Surrogate-model predictions

ML-predicted r2SCAN+rVV10 run on cubic NdZn (100)/cubic SrO (100) interface (remark: this method failed a lab check: work of separation) finished: ideal work of separation = 1.61 J/m²